Estimates from a network trained on simulations:

AlGaSb₂ (001) with a Ga overlayer was studied in ML-r2SCAN, where its interfacial energy σ equals 0.55 J m-2.
H-terminated diamond (111) with a Ni₂Ga₃ overlayer was studied in ML-r2SCAN, where its interfacial energy σ equals 0.31 J m-2.
Ag3Sn on 4H-SiC(000-1) was studied in ML-r2SCAN, where its interfacial energy σ equals 1.79 J m-2.
Si (100) with a Ti₂N overlayer was studied in ML-r2SCAN, where its interfacial energy σ equals 1.28 J m-2.
Within ML-r2SCAN, In₂AsP (110) with a Pt₅Ga₃ overlayer is found to have an interfacial energy σ of 0.48 J m-2.
ScSb on β-Ga2O3(100) was studied in ML-r2SCAN, where its interfacial energy σ equals -3.21 J m-2.
Within ML-r2SCAN, ZnO (10-10) with a V₂C overlayer is found to have an interfacial energy σ of 0.50 J m-2.
Within ML-r2SCAN, IrO2 on c-BN(001) is found to have an interfacial energy σ of -1.76 J m-2.